Compound & Symmetry & Method & Onset of direct absorption at 1 per μm [eV] \\
\hline
BrCl₅Ru & C2/c & ML-r2SCAN+rVV10 shifted to the HSE06 gap & 1.63 \\